Crystal; Space group; Functional; Average interband contribution to Im(ε) in the 800–2500 nm range
rhombohedral La3Mg2Al7; R-3m, no. 166; ML-DFT-r2SCAN; 48.9